Output of a DFT surrogate for possibly hypothetical materials (not simulated directly).

formula & symmetry & system & functional & remark & (0/-) CTL above the VBM [eV] \\
\hline
KCuS & Pnma & F on S's site & ML-HSE06 & further charges may be stable & 1.88 \\
lithium peroxide & C2/m & Pd substituting for O (PdO) & ML-HSE06 & further charges may be stable & 3.67 \\
palladium tetrafluoride & Fdd2 & O substituting for F (OF) & ML-HSE06 & further charges may be stable & 2.67 \\
BaNiO2 & Cmcm & N on O's site & ML-HSE06 & further charges may be stable & 1.38 \\
Bi4 P6 Se18 & P$\bar{1}$ & N substituting for Se (NSe) & ML-r²SCAN+rVV10 with HSE06 band edges & further charges may be stable & 0.25 \\
Cu6 S8 Se4 Sn3 Zn3 & Cm & Na substituting for Zn (NaZn) & ML-HSE06 & further charges may be stable & 0.05 \\
Hg2Ge2AsP3 & C2 & C on As's site & ML-HSE06 & further charges may be stable & 0.01 \\
Al1 Ga1 S4 Sr1 & P4/nbm & Li substituting for Sr (LiSr) & ML-r²SCAN with HSE06 band edges & further charges may be stable & 0.78 \\